Estimates, from a fitted model

# ML-estimated bulk modulus [gigapascals]; ML-estimated average volume per atom [Å³]; ML-estimated formation enthalpy [eV/at.]
TiOs0.8Pd0.2Br1.9 | 34 22.8 -0.88
Cs2Bi3Pb3N3O7 | 29 21.1 -0.91
Zn2FeF6 | 100 11.82 -2.59
Ca0.65Nd0.35MnO3 | 180 10.86 -2.72
LiEuS2 | 53 20.9 -1.95
DyVS4 | 60 21.7 -1.42
Dy2GeMoO8 | 150 12.18 -2.89
Re0.23Mo0.77C | 370 10.31 -0.19